At the ML-r2SCAN+rVV10 level, Fm-3m TiC(100) on Imm2 SrSi6N8(010) (remark: this method failed a lab check) shows a separation work of 1.7 J/m^2.

At the ML-r2SCAN+rVV10 level, orthorhombic CaB2O4 (001)/cubic InN (110), fit 2 (remark: this method failed a lab check) shows a separation work of 0.8 J/m^2.

At the ML-r2SCAN+rVV10 level, hexagonal ThIr5 (10-10)/hexagonal BN (0001) (remark: this method failed a lab check) shows a separation work of 0.6 J/m^2.

According to ML-r2SCAN+rVV10, orthorhombic ZnSiN2 (100)/trigonal BaMg2Sb2 (0001) (remark: this method failed a lab check) has a separation work of 1.5 J/m^2.

According to ML-r2SCAN+rVV10, Pm-3m LaMg(100) on F-43m BN(110) (remark: this method failed a lab check) has a separation work of 1.6 J/m^2.

At the ML-r2SCAN+rVV10 level, hexagonal Ti2AlC (0001)/orthorhombic Bi2Al4O9 (010) (remark: this method failed a lab check) shows a separation work of 3.6 J/m^2.

At the ML-r2SCAN+rVV10 level, cubic HoTl (110)/hexagonal MoSe2 (0001) (remark: this method failed a lab check) shows a separation work of 0.8 J/m^2.

At the ML-r2SCAN+rVV10 level, P63/mmc BN(0001) on P4/mmm FePt(001) (remark: this method failed a lab check) shows a separation work of 0.6 J/m^2.

At the ML-r2SCAN+rVV10 level, cubic SrO (100)/orthorhombic Sr2PdO3 (101) (remark: this method failed a lab check) shows a separation work of 0.9 J/m^2.

According to ML-r2SCAN+rVV10, cubic LaSb (100)/tetragonal BaTe2 (100) (remark: this method failed a lab check) has a separation work of 0.8 J/m^2.

According to ML-r2SCAN+rVV10, cubic RbAu (100)/tetragonal ZrO2 (100), fit 4 (remark: this method failed a lab check) has a separation work of 0.8 J/m^2.

At the ML-r2SCAN+rVV10 level, rhombohedral CsICl2 (01-12)/cubic Sr3BiN (110), fit 2 (remark: this method failed a lab check) shows a separation work of 1.1 J/m^2.

According to ML-r2SCAN+rVV10, cubic Al (110)/monoclinic PbTi3O7 (001) (remark: this method failed a lab check) has a separation work of 1.3 J/m^2.

At the ML-r2SCAN+rVV10 level, tetragonal Ca4As2O (101)/hexagonal BaNiO3 (11-20) (remark: this method failed a lab check) shows a separation work of 1.6 J/m^2.

At the ML-r2SCAN+rVV10 level, tetragonal SrMoO4 (001)/hexagonal WSe2 (0001) (remark: this method failed a lab check) shows a separation work of 0.3 J/m^2.

At the ML-r2SCAN+rVV10 level, P42/mnm MgH2(101) on F-43m TaRuSb(110) (remark: this method failed a lab check) shows a separation work of 1.8 J/m^2.

According to ML-r2SCAN+rVV10, TiO2 (101) (I41/amd)/orthorhombic Sr3GeO (100) (remark: this method failed a lab check) has a separation work of 1.4 J/m^2.

At the ML-r2SCAN+rVV10 level, cubic Ni3Ge (100)/cubic Nb3Ge (100) (remark: this method failed a lab check) shows a separation work of 5.1 J/m^2.

At the ML-r2SCAN+rVV10 level, tetragonal Ni2B (101)/cubic SrTiO3 (100) (remark: this method failed a lab check) shows a separation work of 1.8 J/m^2.

According to ML-r2SCAN+rVV10, P-3m1 PtSe2(0001) on Cmc21 Rb2S3(110) (remark: this method failed a lab check) has a separation work of 0.2 J/m^2.

According to ML-r2SCAN+rVV10, monoclinic La2Si2O7 (011)/tetragonal BaO2 (001), fit 2 (remark: this method failed a lab check) has a separation work of 0.7 J/m^2.

At the ML-r2SCAN+rVV10 level, P4/nmm InBi(001) on C2/c LiTa3O8(110) (remark: this method failed a lab check) shows a separation work of 0.3 J/m^2.

According to ML-r2SCAN+rVV10, cubic LaNi2 (111)/orthorhombic BaSi2O5 (100) (remark: this method failed a lab check) has a separation work of 0.9 J/m^2.

According to ML-r2SCAN+rVV10, cubic NiSi2 (111)/cubic SrZrO3 (110) (remark: this method failed a lab check) has a separation work of 1.5 J/m^2.

At the ML-r2SCAN+rVV10 level, hexagonal RhTe (10-10)/cubic Al (100) (remark: this method failed a lab check) shows a separation work of 1.8 J/m^2.

According to ML-r2SCAN+rVV10, cubic SiC2N4 (100)/SrSi2O5 (100) (Pnma) (remark: this method failed a lab check) has a separation work of 0.7 J/m^2.

According to ML-r2SCAN+rVV10, orthorhombic YBO3 (100)/orthorhombic AgCuS (010) (remark: this method failed a lab check) has a separation work of 0.8 J/m^2.

According to ML-r2SCAN+rVV10, orthorhombic PtGe (101)/orthorhombic SrTa2O6 (101) (remark: this method failed a lab check) has a separation work of 0.9 J/m^2.

According to ML-r2SCAN+rVV10, cubic TiN (100)/tetragonal CuInS2 (101), fit 2 (remark: this method failed a lab check) has a separation work of 0.9 J/m^2.

At the ML-r2SCAN+rVV10 level, cubic LiBr (100)/cubic CaF2 (110) (remark: this method failed a lab check) shows a separation work of 0.5 J/m^2.

At the ML-r2SCAN+rVV10 level, cubic NaF (100)/cubic Rb2PtCl6 (111) (remark: this method failed a lab check) shows a separation work of 0.2 J/m^2.

At the ML-r2SCAN+rVV10 level, hexagonal Mg (0001)/hexagonal Ru (10-11), fit 4 (remark: this method failed a lab check) shows a separation work of 3.2 J/m^2.